Estimates for ideal, clean interfaces

ZnAl2Se4(100)/Si(100) interface by ML-predicted r2SCAN+rVV10 => W_sep 1.35 J m-2
Ge(111)/KDyS2(0001) interface by ML-predicted r2SCAN+rVV10 => W_sep 0.33 J m-2
Ti3AlC2(0001)/BiI3(01-12) interface by ML-predicted r2SCAN+rVV10 (remark: this method failed a lab check: work of separation) => W_sep 2.46 J m-2
BeAl2O4(100) (olivine type) with a Pb(111) overlayer by ML-predicted r2SCAN+rVV10 (remark: this method failed a lab check: a work of adhesion's change between two substrates) => W_sep 0.84 J m-2
MgAl2O4(111)/ScAl3N4(010) [wurtzite (11-20)] interface by ML-predicted r2SCAN+rVV10 => W_sep 2.42 J m-2
P63/mmc Ta3AlC2(0001) on Pm-3m Ni3Si(111) by ML-predicted r2SCAN+rVV10 => W_sep 5.19 J m-2
Ta4AlC3(0001)/NbSi2(10-10) interface by ML-predicted r2SCAN+rVV10 => W_sep 4.07 J m-2
Pm-3m ZrRu(111) on F-43m InP(111)A by ML-predicted r2SCAN+rVV10 (remark: this method failed a lab check: work of separation) => W_sep 3.38 J m-2